Machine-learning estimates, not calculations

ZnSe2 (100) (Pa-3)/AgLaOS (001) (P4/nmm) / surrogate r2SCAN+rVV10 / separation work 0.81 J m⁻²
Bi2In4S9 (100) (P21/m)/AlInP2 (112) (P-4m2) [zincblende (110)] / surrogate r2SCAN+rVV10 / separation work 0.62 J m⁻²
Pt3Ge2 (101) (Pnma)/LuRh2 (100) (Fd-3m) / surrogate r2SCAN+rVV10 / separation work 3.45 J m⁻²
NdCd (111) (Pm-3m)/LuRh2 (111) (Fd-3m) / surrogate r2SCAN+rVV10 / separation work 3.97 J m⁻²